Surrogate-model predictions for possibly hypothetical materials.

sodium hexathiohypodiphosphate (space group Pmma) by ML-r2SCAN => εs 7.0